crystal	space group	system	functional	result
I4/m Ga2Te5(101) on P42/mnm GeO2(100), fit 2	-	-	ML-r2SCAN+rVV10 with HSE06 band edges	CBO (Ga2Te5 − GeO2) 1.20 eV
Hf2O3Se	#164	at 300 K	ML-r2SCAN+rVV10	κ_L at 100 nm grain size 5.3 W/mK